ML estimates for possibly hypothetical materials (not simulated directly).

Sr3TeSe4 (Pmn21, orthorhombic) | ML-HSE06 | estimated band gap 1.48 eV
TlCs2O3P (I4cm, tetragonal) | ML-HSE06 | estimated band gap 2.64 eV
Sn3TlMgRbTeS7 (P-1, triclinic) | ML-HSE06 | estimated band gap 2.34 eV
PdNiTeO6 (Pnc2, orthorhombic) | ML-DD-RSH-CAM with spin-orbit coupling | estimated band gap 2.62 eV